Estimates from a network trained on simulations for materials that may not exist (not simulated directly):

amorphous germanium-arsenic-selenium (14 at.% Ge, 43 at.% As and 43 at.% Se) by ML-r2SCAN+rVV10 (remark: a learned potential made the glass) -> mean coordination 3
gallium-indium glass (88 at.% Ga and 12 at.% In) by ML-r2SCAN+rVV10 (remark: a learned potential made the glass) -> mean coordination 7